# Predictions of a model fitted to DFT for real and hypothetical materials (not simulated directly)

With ML-r2SCAN+rVV10 with HSE06 band edges, we obtain for R-3m LiPb(01-12) on P21/c SrNb2O6(101) (remark: this method failed a lab check) an n-type SBH of 0.17 eV.